Surrogate-model predictions

[ML-estimated r2SCAN+rVV10] LaYO3(110) on a K2Te(111) substrate: work of separation = 0.68 J/m²
[ML-estimated r2SCAN+rVV10] Nb3Al2C(110) on an AgBr(110) substrate (remark: this method failed a lab check: work of separation): work of separation = 1.84 J/m²
[ML-estimated r2SCAN+rVV10] Pm-3m YbPd(111) on P63mc MoN(10-10): work of separation = 2.71 J/m²
[ML-estimated r2SCAN+rVV10] ZrC(100) on a ScSi(111) substrate: work of separation = 2.11 J/m²
[ML-estimated r2SCAN+rVV10] ε-GaSe(0001) on an Ag2BaS2(0001) substrate: work of separation = 0.4 J/m²
[ML-estimated r2SCAN+rVV10] Fd-3m C(111) on P63mc GaN(0001)A: work of separation = 1.62 J/m²
[ML-estimated r2SCAN+rVV10] W2C(111) on a TaO2(110) substrate: work of separation = 2.58 J/m²
[ML-estimated r2SCAN+rVV10] NbTe2(20-1) on a Sr2Sn(100) substrate (remark: this method failed a lab check: work of separation): work of separation = 1 J/m²
[ML-estimated r2SCAN+rVV10] Mg3Nb6O11(01-12) on a NbRuSb(110) substrate: work of separation = 2.17 J/m²
[ML-estimated r2SCAN+rVV10] TaIr3(110) on an AlAs(110) substrate (remark: this method failed a lab check: work of separation): work of separation = 3.68 J/m²
[ML-estimated r2SCAN+rVV10] Pm-3m VTc(100) on Pm-3m TmTl(100): work of separation = 3.41 J/m²
[ML-estimated r2SCAN+rVV10] Sc5Si3(10-10) on a TiB(101) substrate: work of separation = 4.27 J/m²
[ML-estimated r2SCAN+rVV10] cubic GeTe(100) on a RbHoS2(0001) substrate: work of separation = 0.24 J/m²
[ML-estimated r2SCAN+rVV10] Bi3Se4(0001) on a BaSiO3(001) substrate (remark: this method failed a lab check: work of separation): work of separation = 0.23 J/m²
[ML-estimated r2SCAN+rVV10] Bi(0001)–ScB2(10−11) (aluminium diboride structure) interface (remark: this method has passed no lab check, and failed one on pairs that react): work of separation = 1.21 J/m²
[ML-estimated r2SCAN+rVV10] P-3m1 Ba3MgNb2O9(10-12) on Pm-3m SrZrO3(110): work of separation = 2.73 J/m²